Values estimated by a neural network for real and hypothetical materials (not calculations)

## a-Ge0.96Al0.04O1.98
ML-r²SCAN results
remark: a learned potential made the glass
formation energy per atom: -2.1 eV per atom

## a-Si0.77Y0.23OxNy (N/(N+O) = 0.4)
ML-r²SCAN results
remark: a learned potential made the glass
formation energy per atom: -2.3 eV per atom

## a-TiOxNy (N/(N+O) = 0.12)
ML-r²SCAN results
remark: a learned potential made the glass
formation energy per atom: -2.4 eV per atom

## amorphous Sb oxynitride with 40% N
ML-r²SCAN results
remark: a learned potential made the glass
formation energy per atom: -1.1 eV per atom

## amorphous As19Sb29Ga12Te24S16
ML-r²SCAN+D3 results
remark: a learned potential made the glass
formation energy per atom: -0.1 eV per atom

## amorphous As81Ta19 oxide
ML-r²SCAN results
remark: a learned potential made the glass
formation energy per atom: -2.0 eV per atom

## amorphous Sb17Ge5Se54Te24
ML-r²SCAN+D3 results
remark: a learned potential made the glass
formation energy per atom: -0.1 eV per atom

## a-Ta0.49Al0.26La0.2Si0.05O2.015
ML-r²SCAN results
remark: a learned potential made the glass
formation energy per atom: -3.2 eV per atom

## amorphous Si53Mg41Ti6 oxide
ML-r²SCAN results
remark: a learned potential made the glass
formation energy per atom: -2.9 eV per atom

## a-Si0.82Y0.14La0.04OxNy (N/(N+O) = 0.23)
ML-r²SCAN results
remark: a learned potential made the glass
formation energy per atom: -2.6 eV per atom

## a-S5Sb14Se75Si6
ML-r²SCAN+D3 results
remark: a learned potential made the glass
formation energy per atom: -0.1 eV per atom

## a-Sr0.51Si0.49OxNy (N/(N+O) = 0.35)
ML-r²SCAN results
remark: a learned potential made the glass
formation energy per atom: -2.4 eV per atom

## a-Si0.61Sr0.39O1.61
ML-r²SCAN results
remark: a learned potential made the glass
formation energy per atom: -3.1 eV per atom

## a-Ge9Se49Si13Te29
ML-r²SCAN+D3 results
remark: a learned potential made the glass
formation energy per atom: -0.2 eV per atom

## a-Ge11Sb35Se54
ML-r²SCAN+D3 results
remark: a learned potential made the glass
formation energy per atom: -0.1 eV per atom

## a-La0.76Ga0.2Y0.04OxNy (N/(N+O) = 0.34)
ML-r²SCAN results
remark: a learned potential made the glass
formation energy per atom: -2.4 eV per atom

## amorphous Ge27Si15S58
ML-r²SCAN+D3 results
remark: a learned potential made the glass
formation energy per atom: -0.4 eV per atom

## amorphous Ge24Te42Se34
ML-r²SCAN+D3 results
remark: a learned potential made the glass
formation energy per atom: 0.0 eV per atom

## a-Si0.47Sr0.39Al0.07Sc0.07O1.54
ML-r²SCAN results
remark: a learned potential made the glass
formation energy per atom: -3.2 eV per atom

## a-Si0.5La0.43Ti0.07O1.785
ML-r²SCAN results
remark: a learned potential made the glass
formation energy per atom: -3.3 eV per atom

## a-Al0.67Ge0.22Ta0.11O1.72
ML-r²SCAN results
remark: a learned potential made the glass
formation energy per atom: -2.9 eV per atom

## amorphous S76Mg24 oxide
ML-r²SCAN results
remark: a learned potential made the glass
formation energy per atom: -2.3 eV per atom

## a-Ta0.57Si0.43O2.285
ML-r²SCAN results
remark: a learned potential made the glass
formation energy per atom: -2.9 eV per atom

## amorphous Si51Y39Ti10 oxynitride with 20% N
ML-r²SCAN results
remark: a learned potential made the glass
formation energy per atom: -2.9 eV per atom